{"formula": "HfPN3", "sg": "C2/c, No. 15", "xc": "ML-DFT-r2SCAN", "high-frequency dielectric constant": 6.2}
{"formula": "MgZrO3", "sg": "R3c, No. 161", "xc": "ML-DFT-HSE06", "high-frequency dielectric constant": 3.8}
{"formula": "SrCa4S5", "sg": "I4/mmm", "xc": "ML-r²SCAN and r²SCAN+rVV10", "high-frequency dielectric constant": 4.5}
{"formula": "CsMoO3Cl", "sg": "P21/m", "xc": "ML-DFT-r2SCAN", "high-frequency dielectric constant": 3.0}
{"formula": "SrY2S2F4", "sg": "I4/mmm, No. 139", "xc": "ML-DFT-HSE06", "high-frequency dielectric constant": 4.0}
{"formula": "Rb3(O2)2F", "sg": "Immm, No. 71", "xc": "ML-r²SCAN and HSE06", "high-frequency dielectric constant": 2.1}
{"formula": "C15H18O5S2", "sg": "C2/m, No. 12", "xc": "ML-DFT-HSE06", "high-frequency dielectric constant": 2.7}
{"formula": "SrCaErBiO6", "sg": "P-1, No. 2", "xc": "ML-DFT-HSE06", "high-frequency dielectric constant": 4.0}
{"formula": "AgCuCdSiS4", "sg": "Pc, No. 7", "xc": "ML-HSEsol", "high-frequency dielectric constant": 5.6}
{"formula": "Pb(IO3)2", "sg": "P2_1/c, No. 14", "xc": "ML-DFT-r2SCAN", "high-frequency dielectric constant ε_∞ (r2SCAN)": 4.4}
{"formula": "Cs2BaSiO4", "sg": "C2/c, No. 15", "xc": "ML-DFT-HSE06", "high-frequency dielectric constant": 2.9}
{"formula": "ordered ZnTe0.25S0.75", "sg": "P-43m, No. 215", "xc": "ML-DFT-r2SCAN", "high-frequency dielectric constant ε_∞ (r2SCAN)": 6.1}
{"formula": "Re2MoTe4Se2", "sg": "P3m1, No. 156", "xc": "ML-DFT-HSE06", "high-frequency dielectric constant": 13}
{"formula": "Zn2Be7S8", "sg": "P-4m2, No. 115", "xc": "ML-DFT-HSE06", "high-frequency dielectric constant": 5.3}
{"formula": "BaCa4Se5", "sg": "C2/m", "xc": "ML-DFT-HSE06", "high-frequency dielectric constant": 4.9}
{"formula": "Li2Sc2W3TeO16", "sg": "P1", "xc": "ML-r²SCAN and HSE06", "high-frequency dielectric constant": 4.1}
{"formula": "Li2BaTiO4", "sg": "P1", "xc": "ML-DFT-r2SCAN", "high-frequency dielectric constant ε_∞ (r2SCAN)": 3.4}
{"formula": "RaGeB2Se6", "sg": "P1, No. 1", "xc": "ML-DFT-r2SCAN", "high-frequency dielectric constant": 6.7}
{"formula": "Ca3CrSi5P10", "sg": "I-42d, No. 122", "xc": "ML-HSEsol", "high-frequency dielectric constant": 10}
{"formula": "Li8N2Po", "sg": "I41md", "xc": "ML-DFT-r2SCAN", "high-frequency dielectric constant": 5.9}
{"formula": "Ba2ScO3Cl", "sg": "I4mm, No. 107", "xc": "ML-DFT-HSE06", "high-frequency dielectric constant": 3.7}
{"formula": "BaAcGaTiO6", "sg": "F-43m, No. 216", "xc": "ML-DFT-r2SCAN", "high-frequency dielectric constant ε_∞ (r2SCAN)": 5.0}
{"formula": "YHf2VO8", "sg": "I222, No. 23", "xc": "ML-DFT-r2SCAN", "high-frequency dielectric constant ε_∞ (r2SCAN)": 4.9}
{"formula": "Zn2HfO4", "sg": "C2/m", "xc": "ML-DFT-r2SCAN", "high-frequency dielectric constant ε_∞ (r2SCAN)": 3.9}
{"formula": "K2MnAs2O6", "sg": "P2_1, No. 4", "xc": "ML-DFT-HSE06", "high-frequency dielectric constant": 2.7}
{"formula": "Fe13Al4Sb2Si2Se28", "sg": "C2/m", "xc": "ML-DFT-HSE06", "high-frequency dielectric constant": 9}
{"formula": "Li2TiV2O6", "sg": "C2/m, No. 12", "xc": "ML-DFT-r2SCAN", "high-frequency dielectric constant ε_∞ (r2SCAN)": 5.6}
{"formula": "Li8In4O11", "sg": "P1, No. 1", "xc": "ML-HSE06, on the structure from r²SCAN+U+rVV10", "high-frequency dielectric constant": 3.5}
{"formula": "InCSO3F3", "sg": "P-1", "xc": "ML-DFT-r2SCAN", "high-frequency dielectric constant ε_∞ (r2SCAN)": 2.5}
{"formula": "KV4CrAuO13", "sg": "P21/c", "xc": "ML-r²SCAN+U and HSE06", "high-frequency dielectric constant": 4.1}
{"formula": "O6N16", "sg": "P6_3/m, No. 176", "xc": "ML-DFT-r2SCAN", "high-frequency dielectric constant ε_∞ (r2SCAN)": 2.7}
{"formula": "CdSn3O4", "sg": "P21/c", "xc": "ML-DFT-r2SCAN", "high-frequency dielectric constant ε_∞ (r2SCAN)": 6.2}